Machine-learning estimates, not calculations

P-3m1 Sb2Te(0001) on Pm-3n Nb3Te(100) | ML-predicted r2SCAN+rVV10 | work of separation: 2.16 J/m²
P63/mmc Ti2GaC(10-10) on Cmcm YGe(001) | ML-predicted r2SCAN+rVV10 | work of separation: 1.5 J/m²
hexagonal MoS$_{2}$(0001) covered by L12 TmIn$_{3}$(111) | ML-predicted r2SCAN+rVV10 (remark: this method failed a lab check: work of separation) | work of separation: 0.69 J/m²
Pm-3m Ni3Ge(100) on P63/mmc Ti2InN(0001) | ML-predicted r2SCAN+rVV10 | work of separation: 5.69 J/m²
tetragonal ZnSnAs$_{2}$(110) covered by sulvanite-type Cu$_{3}$TaTe$_{4}$(110) | ML-predicted r2SCAN+rVV10 | work of separation: 0.69 J/m²
trigonal SrZn$_{2}$P$_{2}$(0001) covered by hexagonal YSi$_{2}$(11-20) | ML-predicted r2SCAN+rVV10 (remark: this method failed a lab check: work of separation) | work of separation: 1.45 J/m²
hexagonal Tc(10-10) covered by hexagonal ZrB$_{2}$(10-11) | ML-predicted r2SCAN+rVV10 | work of separation: 4.4 J/m²
cubic Fe(100) covered by hexagonal Ti(0001) | ML-predicted r2SCAN+rVV10 | work of separation: 5.13 J/m²
hexagonal MoS$_{2}$(0001) covered by cubic YIr$_{2}$(100) | ML-predicted r2SCAN+rVV10 (remark: this method failed a lab check: work of separation) | work of separation: 1.45 J/m²
orthorhombic PbBr$_{2}$(100) covered by cubic CoSi(100) | ML-predicted r2SCAN+rVV10 (remark: this method failed a lab check: work of separation) | work of separation: 0.78 J/m²
P213 PdGa(100) on Pm-3m HfIr3(100) | ML-predicted r2SCAN+rVV10 | work of separation: 3.89 J/m²
orthorhombic CaCl$_{2}$(100) covered by cubic GaSb(100) | ML-predicted r2SCAN+rVV10 | work of separation: 0.3 J/m²